Learned estimates of DFT results for materials that may not exist:

Ru(0001)/B-terminated W$_2$B(001) (CuAl2 structure) was studied in ML-r2SCAN+rVV10 (remark: this method failed a lab check), where its ideal work of separation equals 5.20 J/m2.
Ce(001)/B-terminated HfB$_2$(0001) (aluminium diboride structure) was studied in ML-r2SCAN+rVV10 (remark: this method failed a lab check), where its ideal work of separation equals 5.22 J/m2.
Ir(001)/Sn-terminated Zr$_2$SnC(0001) (211 MAX structure) was studied in ML-r2SCAN+rVV10 (remark: this method failed a lab check), where its ideal work of separation equals 4.37 J/m2.
Within ML-r2SCAN+rVV10, Mg(0001)/N-terminated MoN(11$\bar{2}$0) (δ-MoN structure) (remark: this method failed a lab check) is found to have an ideal work of separation of 1.76 J/m2.
Within ML-r2SCAN+rVV10, Co(0001) on NiGe(111) (MnP structure) (remark: this method failed a lab check) is found to have an ideal work of separation of 3.22 J/m2.
Mo(110)/In$_2$O$_3$(11$\bar{2}$0) (corundum structure) was studied in ML-r2SCAN+rVV10 (remark: this method failed a lab check), where its ideal work of separation equals 3.19 J/m2.
TiN(001)/PdSi(011) (MnP structure) was studied in ML-r2SCAN+rVV10 (remark: this method failed a lab check), where its ideal work of separation equals 1.56 J/m2.
Within ML-r2SCAN+rVV10, Bi(0001) on Mo2C(101) (ζ-Fe2N structure) (remark: this method failed a lab check) is found to have an ideal work of separation of 1.73 J/m2.
Within ML-r2SCAN+rVV10, Pb(001)/Li$_2$O(110) (antifluorite structure) (remark: this method failed a lab check) is found to have an ideal work of separation of 0.48 J/m2.
Pt(001)/BaO-terminated BaTiO$_3$(001) (cubic perovskite structure) was studied in ML-r2SCAN+rVV10 (remark: this method failed a lab check), where its ideal work of separation equals 1.04 J/m2.
Re(0001)/Si-terminated W$_5$Si$_3$(110) (W5Si3 structure) was studied in ML-r2SCAN+rVV10 (remark: this method failed a lab check), where its ideal work of separation equals 4.29 J/m2.
Within ML-r2SCAN+rVV10, Ni(001)/CaWO$_4$(001) (scheelite structure) (remark: this method failed a lab check) is found to have an ideal work of separation of 1.10 J/m2.
Within ML-r2SCAN+rVV10, CoAl(110)/WB(110) (α-MoB structure) (remark: this method failed a lab check) is found to have an ideal work of separation of 3.82 J/m2.
Al3Sc(111) on RuO2(110) (rutile structure) was studied in ML-r2SCAN+rVV10 (remark: this method failed a lab check), where its ideal work of separation equals 3.75 J/m2.
Within ML-r2SCAN+rVV10, NiAl(110) on CaWO4(001) (scheelite structure) (remark: this method failed a lab check) is found to have an ideal work of separation of 0.51 J/m2.
TiN(001)/YAlO$_3$(001) (orthorhombic perovskite structure) was studied in ML-r2SCAN+rVV10 (remark: this method failed a lab check), where its ideal work of separation equals 1.44 J/m2.
Within ML-r2SCAN+rVV10, Pt(111)/Sn-terminated Ti$_2$SnC(0001) (211 MAX structure) (remark: this method failed a lab check) is found to have an ideal work of separation of 3.37 J/m2.
Tl(0001)/Zr-terminated CaZrO$_3$(010) (orthorhombic perovskite structure) was studied in ML-r2SCAN+rVV10 (remark: this method failed a lab check), where its ideal work of separation equals 0.61 J/m2.
Within ML-r2SCAN+rVV10, Pt(111)/Ca-terminated CaZrO$_3$(010) (orthorhombic perovskite structure) (remark: this method failed a lab check) is found to have an ideal work of separation of 1.33 J/m2.
Within ML-r2SCAN+rVV10, CuZn(110)/Mo-terminated MoC(0001) (tungsten carbide structure) (remark: this method failed a lab check) is found to have an ideal work of separation of 3.81 J/m2.
Within ML-r2SCAN+rVV10, Pb(001)/LaScO$_3$(010) (orthorhombic perovskite structure) (remark: this method failed a lab check) is found to have an ideal work of separation of 0.94 J/m2.
Fe(110)/TiO2-terminated SrTiO$_3$(001) (cubic perovskite structure) was studied in ML-r2SCAN+rVV10 (remark: this method failed a lab check), where its ideal work of separation equals 1.96 J/m2.
Cd(0001)/KCl(001) (rock salt structure) was studied in ML-r2SCAN+rVV10 (remark: this method failed a lab check), where its ideal work of separation equals 0.27 J/m2.
Au(111) on ZnAl2O4(001) (spinel structure) was studied in ML-r2SCAN+rVV10 (remark: this method failed a lab check), where its ideal work of separation equals 0.74 J/m2.